Surrogate-model predictions

diamond, N on C's site next to Si on C's site by ML-estimated HSE06 => binding energy in the neutral charge state 1 eV
m-ZrO2, C_O substitution paired with a vacant Zr site by surrogate HSE06 => binding energy (positive if they attract) (C_O(+4) + v_Zr(-4) → C_O–v_Zr(0)) 5.59 eV
β-Ga2O3, Al_Ga substitutional defect and Fe at a site normally held by Ga side by side by ML-estimated HSE06 => pair binding energy at total charge +1 0.03 eV
θ-Al2O3, In_Al-Zr_Al pair by ML-HSE06 => binding energy, neutral complex from neutral partners 0.13 eV
polar orthorhombic HfO2, Al_Hf-Cu_i pair by ML-predicted HSE06 => binding energy in the neutral charge state 5.12 eV
wurtzite ZnO, nearest-neighbour pair of a single Cu atom replacing Zn and Y on the Zn sublattice by ML-HSE06 => binding energy (positive if they attract) (Cu_Zn(0) + Y_Zn(+1) → Cu_Zn–Y_Zn(+1)) 0.11 eV
4H-SiC, Nb on the Si sublattice immediately neighbouring In at a site normally held by C by surrogate HSE06 => defect-pair binding energy for In_C(0) + Nb_Si(+1) → In_C–Nb_Si(+1) 1.04 eV
α-quartz SiO2 in P3221, nearest-neighbor pair of Se on the O site and substitutional Cu on the Si sublattice by estimated HSE06 => association energy for Cu_Si(-3) + Se_O(0) → Cu_Si–Se_O(-3) 1.15 eV